Predictions of a model fitted to DFT (not simulated directly)

crystal; symmetry; system; method; remark; result
Li2IrSi; P42/mmc; -; ML-r2SCAN meta-GGA; -; B0 117 GPa
C9Lu2Ni2TiZr4; I4mm, no. 107; -; ML-r2SCAN meta-GGA; -; shear elastic modulus 131 GPa
Ni2Si5(10-11) surface; P-3m1, no. 164; -; an ML model of the study of adsorption in HSE06 (starting from r2SCAN's structures); -; DFT-HSE06 adsorption energy of atomic hydrogen -0.37 eV
C20H26FNO2; P1, no. 1; -; ML-r2SCAN+rVV10; -; ΔEf -0.19 eV atom⁻¹
amorphous Sc0.8Hf0.2O0.97N0.42/GaN interface; -; -; ML-r2SCAN with hybrid band edges; "a learned potential made the glass; this method failed a lab check"; CBO (Sc0.8Hf0.2O0.97N0.42 − GaN) 1.08 eV
CNb4P2; P-62m, no. 189; -; ML-r2SCAN meta-GGA; -; shear elastic modulus 117 GPa
B4C; Cm; Mn on B's site; an ML model of the study of a defect (r2SCAN, against HSE06's band edges); further charges may be stable; formation energy of the defect with the Fermi level at mid-gap, under growth conditions that favour it 2.63 eV
CaLiNb2O6; R3, no. 146; -; ML-r2SCAN meta-GGA; -; shear elastic modulus 73 GPa
Al; P63/mmc; dilute Ga solute; ML-r2SCAN meta-GGA; -; ΔH_sol (elemental solute reference) 0.36 eV
amorphous tellurium germanium titanium oxide (Ge/(Te+Ge+Ti) = 0.29, Ti/(Te+Ge+Ti) = 0.08); -; -; ML-r2SCAN with HSE06's shift; "a learned potential made the glass; this method failed a lab check"; predicted Tauc gap energy ET 3.76 eV
CaMoO6Sr2; I4/m, no. 87; -; ML-r2SCAN+U; -; ΔEf -2.90 eV atom⁻¹
Ge3Ni2Y3; Cmcm, no. 63; -; ML-r2SCAN meta-GGA; without LO-TO splitting; top zone-centre optical mode 256 cm⁻¹
CrIr6Ti; P-6m2, no. 187; -; ML-r2SCAN meta-GGA; -; B0 322 GPa
Se3ZnZr(10-12) surface; P-3m1, no. 164; -; ML-r2SCAN meta-GGA; -; IP 5.80 eV
Ta4Ti16Al9Ga3; I4/mmm; -; ML-r2SCAN meta-GGA; -; B0 132 GPa
Fm-3m Ag(111) on Fm-3m NaCl(100); -; -; ML-r2SCAN+rVV10 with HSE06 band edges; this method failed a lab check; n-SBH 2.75 eV
BaZn2O3; P42/mnm; -; ML-HSE06 hybrid DFT; -; predicted band gap 3.19 eV
Al3H4K2Na3O9; Cm, no. 8; -; ML-HSE06 hybrid DFT; -; predicted band gap 5.44 eV
AlxGa1−xAs (x = 0.5)/AlAs1−xPx (x = 0.1875) heterostructure on a (001) AlP substrate; -; -; ML-HSE06 with spin–orbit coupling; this method failed a lab check; VBO (Al0.5Ga0.5As − AlAs0.8125P0.1875) 0.44 eV
a-Sn–Ge–As–Te (6 at.% Sn, 24 at.% Ge, 26 at.% As and 44 at.% Te); -; -; ML-r2SCAN with HSE06's shift; "a learned potential made the glass; this method failed a lab check"; predicted Tauc gap energy ET 0.47 eV
BiNdO18TaV5; P1, no. 1; -; ML-r2SCAN meta-GGA; -; B0 44.5 GPa
ZrC/diamond(100) stack; -; -; ML-r2SCAN meta-GGA; -; interface energy 4.44 J/m^2
amorphous Al2O3–largely disordered AlBa interface, with 4.5 interfacial O atoms per nm²; -; -; ML-r2SCAN meta-GGA; "a learned potential made the glass; this method failed a lab check"; effective work function 3.02 eV
In17N18OsZr36; P-6m2, no. 187; -; ML-r2SCAN meta-GGA; -; ΔEf -1.16 eV atom⁻¹